Estimated by a model fitted to DFT

ML-HSE06 gives the Fe–Be complex ($\mathrm{Fe_{i}}$–$\mathrm{Be_{Si}}$) in alpha-quartz silicon(IV) oxide a binding energy of the complex (positive if bound) for $\mathrm{Be_{Si}}^{2-}$ + $\mathrm{Fe_{i}}^{0}$ → ($\mathrm{Be_{Si}}$-$\mathrm{Fe_{i}}$)$^{2-}$ of 0.49 eV.
ML-HSE06 predicts that Mo on Si's site next to a vacancy of Si in Si2N2O in Cmc21 has a binding energy of the complex (positive if bound) for $\mathrm{Mo_{Si}}^{0}$ + $\mathrm{V_{Si}}^{4-}$ → ($\mathrm{Mo_{Si}}$-$\mathrm{V_{Si}}$)$^{4-}$ of 1.18 eV.
ML-estimated HSE06 predicts that interstitial K next to interstitial Mn in beta-Ga2O3 in C2/m has a binding energy of the complex (positive if bound) for $\mathrm{K_{i}}^{1+}$ + $\mathrm{Mn_{i}}^{2+}$ → ($\mathrm{K_{i}}$-$\mathrm{Mn_{i}}$)$^{3+}$ of -0.62 eV.
ML-HSE06 gives the Sn–Al complex ($\mathrm{Sn_{W}}$–$\mathrm{Al_{W}}$) in tungstenite (tungsten(IV) sulfide) in #194 (remark: shallow levels aren't counted) a double acceptor level (1−/2−) above E$_v$ of 0.48 eV.